Surrogate-model predictions

ML-r2SCAN+rVV10 gives P42/mnm TaO2(110) on Fm-3m ZrN(100) a work per unit area to separate the interface into two free surfaces of 1.6 J/m2.
ML-r2SCAN+rVV10 predicts that VRh₃(111) (Pm3̄m)/BeO(0001)B (P6₃mc) (remark: this method failed a lab check: work of separation) has a work per unit area to separate the interface into two free surfaces of 1.8 J/m2.
ML-r2SCAN+rVV10 gives KNdTe₂(101̄4) (R3̄m)/K₂Te(110) (Fm3̄m) a work per unit area to separate the interface into two free surfaces of 0.4 J/m2.
ML-r2SCAN+rVV10 predicts that Nb₂GaC(0001) (P6₃/mmc)/CdSiAs₂(110) (I4̄2d) (remark: this method failed a lab check: work of separation) has a work per unit area to separate the interface into two free surfaces of 3.1 J/m2.
ML-r2SCAN+rVV10 gives GdScO₃(001) (Pnma)/ZnAl₂O₄(110) (Fd3̄m) a work per unit area to separate the interface into two free surfaces of 3 J/m2.
ML-r2SCAN+rVV10 predicts that the Sn(100)/MnP-type NiSi(011) interface (remark: this method has passed no lab check, and failed one on pairs that react) has a reversible work per unit area to separate the interface into two free surfaces of 1.8 J/m2.
ML-r2SCAN+rVV10 predicts that ScB₁₂(110) (Fm3̄m)/Ti₂GaN(101̄0) (P6₃/mmc) has a work per unit area to separate the interface into two free surfaces of 2.6 J/m2.
ML-r2SCAN+rVV10 predicts that CaF₂(111) (Fm3̄m)/SrZnO₂(001) (Pnma) has a work per unit area to separate the interface into two free surfaces of 1.4 J/m2.
ML-r2SCAN+rVV10 predicts that YZn(100) (Pm3̄m)/ScSe(100) (Fm3̄m) has a work per unit area to separate the interface into two free surfaces of 1.6 J/m2.
ML-r2SCAN+rVV10 gives Ta(110) (Im3̄m)/Ga₃PO₇(112̄0) (R3m) (remark: this method failed a lab check: work of separation) a work per unit area to separate the interface into two free surfaces of 3.3 J/m2.
ML-r2SCAN+rVV10 gives P-31m Ta2N(0001) on Fd-3m LuIr2(111) a work per unit area to separate the interface into two free surfaces of 6.4 J/m2.
ML-r2SCAN+rVV10 gives RuSi(110) (P2₁3)/GdScO₃(001) (Pnma) a work per unit area to separate the interface into two free surfaces of 2 J/m2.